Surrogate-model predictions for possibly hypothetical materials (not first-principles results).

With ML-DFT (r2SCAN), we obtain for amorphous W54Al31Ta15 alloy (at.%) (remark: a learned potential made the glass) a density (d) of 13.86 g/cm³.
Calculations on amorphous Y63Ni20Nb17 with ML-DFT (r2SCAN) (remark: a learned potential made the glass) yield a density (d) of 5.45 g/cm³.
With ML-r2SCAN+rVV10, we obtain for amorphous Si84Nb16 oxide (remark: a learned potential made the glass) a density (d) of 2.53 g/cm³.
With ML-r2SCAN+rVV10, we obtain for amorphous In74Si13Zn13 oxide (remark: a learned potential made the glass) a density (d) of 6.20 g/cm³.
With ML-r2SCAN+rVV10, we obtain for amorphous In71Ge21Si8 oxide (remark: a learned potential made the glass) a density (d) of 6.04 g/cm³.
With ML-r2SCAN+rVV10, we obtain for a-Ti–Hf–O–N (30.7 at.% Ti, 8.6 at.% Hf, 24.9 at.% O and 35.8 at.% N) (remark: a learned potential made the glass) a density (d) of 5.64 g/cm³.
Calculations on amorphous Nb97Si3 oxynitride with 85% N with ML-r2SCAN+rVV10 (remark: a learned potential made the glass) yield a density (d) of 5.18 g/cm³.
Calculations on a-Al0.74Mg0.26O0.47N0.6 with ML-r2SCAN+rVV10 (remark: a learned potential made the glass) yield a density (d) of 2.97 g/cm³.
With ML-DFT (r2SCAN), we obtain for amorphous Ta30Zr20Co11B39 alloy (at.%) (remark: a learned potential made the glass) a density (d) of 10.26 g/cm³.
With ML-DFT (r2SCAN), we obtain for amorphous Fe48Co42Hf10 alloy (at.%) (remark: a learned potential made the glass) a density (d) of 9.27 g/cm³.
Calculations on a-ZrO2–Li2O (94.2 mol% ZrO2, 5.8 mol% Li2O) with ML-r2SCAN+rVV10 (remark: a learned potential made the glass) yield a density (d) of 5.32 g/cm³.
With ML-DFT (r2SCAN), we obtain for amorphous Ni87Ta8B5 alloy (at.%) (remark: a learned potential made the glass) a density (d) of 10.06 g/cm³.
Calculations on a-ZnO–GeO2–Ga2O3 (75.6 mol% ZnO, 20.7 mol% GeO2, 3.6 mol% Ga2O3) with ML-r2SCAN+rVV10 (remark: a learned potential made the glass) yield a density (d) of 5.23 g/cm³.
With ML-DFT (r2SCAN), we obtain for amorphous Fe60Co16B24 alloy (at.%) (remark: a learned potential made the glass) a density (d) of 7.48 g/cm³.
With ML-r2SCAN+rVV10, we obtain for amorphous Zn46Sn26Ga24In4 oxide (remark: a learned potential made the glass) a density (d) of 5.93 g/cm³.
With ML-r2SCAN+rVV10, we obtain for a-HfO2–Ta2O5–Al2O3 (81.7 mol% HfO2, 14.8 mol% Ta2O5, 3.6 mol% Al2O3) (remark: a learned potential made the glass) a density (d) of 8.82 g/cm³.